Surrogate-model predictions

crystal, theory, remark, result
Ir(111)/RbO(011), surrogate r2SCAN+rVV10, this method failed a lab check: work of separation, work of separation per unit area 0.76 J m-2
film of Pd(111) on PtSi(111) (MnP type), surrogate r2SCAN+rVV10, "this method has passed no lab check, and failed one on pairs that react", interface separation energy 3.51 J m-2